Surrogate-model predictions

- diamond, interstitial Co next to interstitial Cr: ML-estimated HSE06 (remark: shallow levels aren't counted) 0/-1 charge-state transition energy above the VBM 4.73 eV
- zinc-blende InP in F-43m, substitutional Hf on the In site immediately neighbouring H at an interstitial site: surrogate HSE06 (remark: shallow levels aren't counted) transition level above valence band (+2/0) 0.81 eV
- bixbyite In2O3 in Ia-3, interstitial Mn paired with Sn substituting for In at nearest-neighbour distance: ML-estimated HSE06 (remark: shallow levels aren't counted) thermodynamic charge transition level (+3/+2) from the valence band 1.56 eV
- CaF2 in Fm-3m, single Zn atom replacing Ca directly beside Zn occupying one Ca site: ML-predicted HSE06 (remark: shallow levels aren't counted) transition level for 0/-2 relative to the VBM 7.87 eV
- wurtzite GaN, interstitial Be next to interstitial Li: ML-HSE06 (remark: shallow levels aren't counted) +3/+1 level, VBM-referenced 2.88 eV
- rhombohedral LaAlO3, As_Al-F_O pair: ML-estimated HSE06 (remark: shallow levels aren't counted) +3/+1 ionization level above the VBM 3.07 eV
- monoclinic HfO2 in P21/c, substitutional In on the Hf site directly beside the Be-on-Hf substitution: ML-estimated HSE06 (remark: shallow levels aren't counted) transition level above valence band (-1/-3) 1.88 eV
- wurtzite AlN, As_N-V_N pair: ML-HSE06 (remark: shallow levels aren't counted) energy of the -1/-2 transition above the valence band top 5.37 eV
- InGaZnO4 in P2/m, complex of a Ca_In substitution and substitutional zinc on the gallium sublattice, an ordered alloy: ML-estimated HSE06 (remark: shallow levels aren't counted) location of ε(-1/-2) above the valence band edge 1.1 eV
- beta-Si3N4 in P63/m, Zr-on-Si substitution immediately neighbouring P occupying one Si site: estimated HSE06 (remark: shallow levels aren't counted) ε(-1/-2) − E_V 4.73 eV
- zircon-type ZrSiO4, interstitial vanadium atom complexed with an interstitial potassium atom: estimated HSE (remark: shallow levels aren't counted) transition level above valence band (+3/+2) 3.24 eV
- c-BAs, As_B-O_i pair: surrogate HSE06 (remark: shallow levels aren't counted) thermodynamic +2/+1 level above the valence band 0.79 eV
- low quartz (SiO2), B on the Si sublattice paired with one Se atom in place of a host O atom at nearest-neighbour distance: estimated HSE06 (remark: shallow levels aren't counted) (+1/0) level measured from the valence band maximum 2.5 eV
- diamond-cubic Ge, substitutional S on the Ge sublattice paired with a Zr atom occupying a Ge site: estimated HSE06 (remark: shallow levels aren't counted) E(+1/0) − E_VBM 0.29 eV
- bulk 2H-MoS2, Ga on Mo's site next to interstitial Be: estimated HSE06 (remark: shallow levels aren't counted) transition level for 0/-1 relative to the VBM 0.52 eV
- wurtzite BeO, Zr_Be-V_O pair: ML-predicted HSE06 (remark: shallow levels aren't counted) ε(+1/0) − E_V 6.01 eV